Estimates, from a fitted model

Columns: ML-estimated formation enthalpy [eV/atom]; ML-estimated Debye temperature θ_D [K]; ML-estimated bulk modulus [GPa]; ML-estimated shear modulus G [GPa]
intermetallic Hg2Au | -0.06, 117, 63, 14
cesium rubidium lanthanum chloride Cs2RbLaCl6 (Fm-3m) | -2.4, 147, 15.4, 7.2
KSmS2O8 | -2.4, 360, 52, 26
RbGe2I9 | -0.52, 102, 9.8, 5.3
tin phosphide SnP2 | -0.13, 308, 52, 34
gadolinium nitride GdN3 | -0.56, 326, 85, 41
potassium indium chloride KInCl4 | -1.7, 157, 12.7, 5.8
FeH4Se2NO8 | -0.9, 320, 36.1, 17
Ag2NiS4Sn | -0.36, 212, 52, 17
iron dihydride | 0.00, 640, 117, 71
sodium gold selenide Na3AuSe2 | -1.0, 177, 24.2, 11
intermetallic SmGa | -0.70, 275, 63, 40
Ba3SiSn2S9 | -1.5, 225, 31.9, 17
zinc indium iodide Zn3InI9 | -0.69, 121, 13.8, 7.2
Na4Ge3S8 | -0.9, 246, 23.3, 12
nickel carbide Ni2C3 | 0.21, 587, 218, 90
FeBrO (Pmmn) | -1.3, 236, 33.4, 19
tantalum antimonide Ta5Sb3 | -0.23, 237, 136, 57
bismuth thulium rhenium oxide Bi12.5Tm0.77ReO25.23 | -1.4, 231, 66, 29
PbMo2Hg4CrO12 | -1.5, 220, 60, 23
CGa | 0.21, 537, 134, 90
potassium antimonide K3Sb11 | -0.21, 152, 19.1, 10
Mg2Si0.9Ge0.1 | -0.24, 565, 55, 48
magnesium oxide Mg2O3 | -2.5, 815, 146, 100